Every entry in this file is a machine-learned estimate of what the listed functional would return, not a calculated or measured result. Some random noise has been added.

What does ML-DFT-HSE06 give for the binding energy of the complex (positive if bound) for neutral defects of a vacancy of La next to Pd on Al's site in rhombohedral LaAlO3 (R-3c)? 0.5 eV.
For the vacancy–Be complex (V_Ga–Be_Ga) in indium gallium zinc oxide (P2/m, #10, alloy in an ordered configuration), ML-DFT-HSE06 gives the binding energy of the complex (neutral pair from neutral constituents, energy cost of separating the pair) as -0.01 eV.
In the ML-DFT-HSE06 description of P on Zn's site next to interstitial H in zinc-blende ZnSe (F-43m), the E_b (neutral pair from neutral constituents, positive if bound) is about 2.7 eV.
The table lists the ML-DFT-HSE06 total binding energy (energy released on assembling the neutral cluster from isolated neutral defects) for the dopant-decorated vacancy N2AsV in Ge as 4.86 eV.
For a Ga–P defect pair (GaCu–PO) in cuprite (cuprous oxide), the ML-DFT-HSE06 binding energy (positive if they attract) (between neutral defects) is 1.2 eV.
For the energy of segregation (dopant at the optimal interface site minus dopant in the semiconductor) of an extra Pd atom between lattice sites located at the silicon (110)/lutetium (hcp) boundary (remark: an idealized interface), ML-DFT-r2SCAN yields -3.1 eV.
Checked the ML-DFT-HSE06 binding energy (energy released on pairing) for neutral pair from neutral constituents for sodium at the indium position next to interstitial cobalt in InGaZnO4 (IGZO) (P2/m, alloy in an ordered configuration) and got about 4.6 eV.
For the interstitial trapping energy of Si containing Zn at an interstitial site attached to a monovacancy with four C substituted in its first shell (remark: all defects neutral), ML-DFT-HSE06 yields 4.54 eV.
If you need the complex binding energy for neutral defects (positive = bound) for a Re-for-Sn substitution neighboring a vanadium interstitial in cassiterite (SnO₂), ML-DFT-HSE06 gives 2.7 eV.
Next is P on O's site next to interstitial Pt in cubic Y2O3 (Ia-3), where ML-DFT-HSE06 puts the pairing energy (isolated defects minus complex) for neutral defects at 4.8 eV.
